{"formula": "SrCrIn₂", "sg": "Cmcm", "xc": "ML-r²SCAN", "plasma frequency [eV]": 3.24}
{"formula": "Ir host with Mn solute at T = 450 K", "xc": "ML-r²SCAN", "grain-boundary segregation free energy ΔG_seg [eV]": -0.18}
{"formula": "In0.25Ga0.75Sb/MgS on In0.3125Al0.25Ga0.4375As(110)", "xc": "ML-HSE06 with spin–orbit coupling", "remark": "this method failed a lab check", "band offset VBM(In₀.₂₅Ga₀.₇₅Sb) − VBM(MgS) [eV]": 2.54}
{"formula": "TiAgAl₂", "sg": "P4/mmm", "xc": "ML-r²SCAN", "estimated bandgap energy [eV]": 0.00}
{"formula": "RuSb on top of GaN(10-10)", "xc": "ML-r²SCAN", "specific interface energy γ_i [J/m^2]": 1.72}
{"formula": "Rb₂Mg(SeO₃)₂", "sg": "R-3m", "xc": "ML-r²SCAN", "remark": "without LO-TO splitting", "highest-frequency Γ mode without LO–TO splitting [1/cm]": 816}
{"formula": "rhombohedral BaTiO₃(11-20) on top of rhombohedral BiAlO₃(11-20)", "xc": "ML-r²SCAN+rVV10", "remark": "this method failed a lab check", "interfacial work of separation [J/m^2]": 2.85}
{"formula": "BaAuF₆", "sg": "C2/m", "xc": "ML-HSE06", "estimated bandgap energy [eV]": 2.51}
{"formula": "CuZn(110)/AlF₃(10−10) stack", "xc": "ML-r²SCAN+rVV10", "remark": "this method failed a lab check", "interfacial work of separation [J/m^2]": 0.21}
{"formula": "Ta₂O₅–HfO₂–Al₂O₃–ZrO₂ glass (21.1 mol% Ta₂O₅, 40.8 mol% HfO₂, 19.7 mol% Al₂O₃, 18.3 mol% ZrO₂)", "xc": "ML-r²SCAN", "remark": "a learned potential made the glass", "low-frequency dielectric constant": 16.4}
{"formula": "Ti₃PtAuC₂", "sg": "P2/m", "case": "(111) facet", "xc": "ML-r²SCAN+rVV10", "workfunction [eV]": 4.27}
{"formula": "LiMgZr₄N₆", "sg": "Pmmm", "xc": "ML-r²SCAN", "estimated bandgap energy [eV]": 0.00}